Estimates, from a fitted model

For each compound: ML-estimated average volume per atom [Å³]; ML-estimated enthalpy of formation ΔH_f [eV/atom]; ML-estimated Debye temperature [K]; ML-estimated Young's modulus [GPa]
GaHSe$_2$, 21.2, -0.52, 234, 47
rubidium praseodymium magnesium sulfide RbPrMgS$_3$, 27.1, -1.94, 248, 51
Ni-Sn-Tm compound Ni$_{10}$Sn$_2$Tm, 13.09, -0.31, 361, 190
BaCu2, 24.6, -0.06, 175, 38
Mn3Sb2H24S6O12 (P-1), 11.28, -0.94, 300, 31
SbAsPF$_3$, 20.0, -1.56, 174, 20
ordered Cs$_{0.5}$Rb$_{0.5}$Cl, 35.8, -2.27, 165, 22
InLiBP$_2$HO$_9$, 10.83, -2.36, 486, 90
Rb$_2$H$_2$SeBr$_4$N$_2$, 25.2, -0.72, 131, 14
zinc gallium aluminum sulfide Zn$_{0.422}$Ga$_{0.3304}$Al$_{0.0826}$S, 20.4, -1.04, 323, 77
nickel gallium germanide NiGaGe$_2$, 15.75, -0.22, 344, 130
Ti-Ga-Fe compound TiGa$_2$Fe, 14.15, -0.41, 391, 170
Mn$_{12}$Ta$_9$F$_{29}$O$_{20}$, 12.89, -3.03, 363, 110
NaHo0.96Yb0.04GeO4, 13.69, -2.80, 405, 110
Y-Bi-Rh compound YBi$_2$Rh, 24.1, -0.68, 190, 80
manganese aluminum silicide Mn$_4$Al$_{9.9}$Si$_{1.1}$, 14.28, -0.26, 549, 190